Gd4Y12O23 (P1) by ML-r²SCAN → electron effective mass 0.82 m_e